Machine-learning estimates, not calculations

ML-predicted HSE06 gives the Ga_Si-N_Si pair in 4H-SiC (space group P63mc) (remark: shallow levels aren't counted) a transition level above valence band (0/-1) of 2.49 eV.
ML-estimated HSE06 predicts that Cu at an interstitial site adjacent to a single Hf atom replacing Mg in MgO (space group Fm-3m) (remark: shallow levels aren't counted) has a thermodynamic charge transition level (+1/0) from the valence band of 5.7 eV.
surrogate HSE06 predicts that the nearest-neighbour configuration of Sb on the Ge sublattice and substitutional Te on the O site in rutile GeO2 has a binding energy of the pair in charge state +5 of -1.4 eV.
ML-estimated r2SCAN gives Pt migration by the interstitial mechanism in Sc2O3 (space group Ia-3) (bixbyite, charge 0) a migration barrier of 1.48 eV.